compound & symmetry & case & functional & remark & result \\
\hline
monoclinic MgPdCd & P2$_1$/c, no. 14 & - & ML-r2SCAN & - & formation enthalpy -0.45 eV/atom \\
bilayer Nb2AgTe4 & - & - & ML-r²SCAN+rVV10 & this method failed a lab check & work of separation 0.449 J/m2 \\
monoclinic Ni$_3$RuSb$_3$(1 0 0) slab & P2$_1$, no. 4 & - & ML-RPBE & - & RPBE adsorption energy of N 1.02 eV \\
ScGa(PO4)2 & Pmc21 & (001) surface & ML-r²SCAN+U+rVV10 & - & IP 8.38 eV \\
tetragonal Mg$_2$ZnAg$_3$Pd$_2$ & P4mm, no. 99 & - & ML-r2SCAN & - & bare plasma frequency ω$_{pl}$ 7.09 eV \\
Ag5(TaO4)Te & P4/nmm & (101) surface & ML-r2SCAN & - & surface formation energy 0.43 J/m2 \\
trigonal YCuTeS & P3m1, no. 156 & - & ML-r²SCAN+rVV10 & - & CBM effective mass 0.77 m_e \\
Nd10La5O11 & I4/m & - & ML-r²SCAN+rVV10 & - & formation enthalpy -2.59 eV/atom \\
Zn3Ga8O3N8HBr & Pmn21 & - & ML-HSE06+D3 & - & formation enthalpy -0.81 eV/atom \\
cubic Hf$_2$Rh & Fd-3m, no. 227 & - & ML-r2SCAN & - & direction-averaged coefficient of linear thermal expansion (CLTE) at 300 K 7.4 ppm/°C \\
CdS0.375Te0.625/Cd0.0625Mg0.9375Se0.375Te0.625 on CdTe(001) & - & - & ML-HSE06 with spin–orbit coupling & this method failed a lab check & valence band lineup (CdS$_{0.375}$Te$_{0.625}$ measured from Cd$_{0.0625}$Mg$_{0.9375}$Se$_{0.375}$Te$_{0.625}$) 0.48 eV \\
SiO$_2$–La$_2$O$_3$ glass (67.5 mol% SiO$_2$, 32.5 mol% La$_2$O$_3$) & - & - & ML-HSE06 & a learned potential made the glass & predicted gap with tail states 5.72 eV \\
crystalline Ti3HfN4 on amorphous SiO2 & - & - & ML-r2SCAN & a learned potential made the glass & unrelaxed work of adhesion 0.95 J/m2 \\
AlOF & I-4m2 & - & ML-r2SCAN & - & optical dielectric constant calculated with r2SCAN 2.26 \\
rhombohedral La$_6$WO$_{12}$ & R-3, no. 148 & La–W exchange defect, charge: 0 & ML-r2SCAN & - & ΔE for site exchange of a nearby atom pair 1.71 eV \\
monoclinic SbSe$_2$(1 1 -2) slab & C2/m, no. 12 & from the bulk band edges & ML-r²SCAN+rVV10 & - & IP 5.25 eV \\